# Machine-learning estimates for known or invented materials

orthorhombic Mg-Cu-Pd compound MgCu₂Pd [Pnma] was studied in ML-DFT-PBEsol, where its density equals 7.84 g/cm3.